Neural-network predictions (not calculations).

We ran ML-r2SCAN on amorphous Ge39Te23Si25S13 (remark: a learned potential made the glass) and found that its static dielectric constant is 17.7.